ML estimates for possibly hypothetical materials:

[ML-r²SCAN] WCaRh2 [Pmmn]: imaginary part of the interband dielectric function at 1.5 eV = 22.6
[ML-r²SCAN] La2MnC4 [Ibam]: imaginary part of the interband dielectric function at 1.5 eV = 15.7
[ML-r²SCAN] BaZrSn11 [C2/m]: imaginary part of the interband dielectric function at 1.5 eV = 46.5
[ML-r²SCAN] YZrRhPd [F-43m]: imaginary part of the interband dielectric function at 1.5 eV = 13.0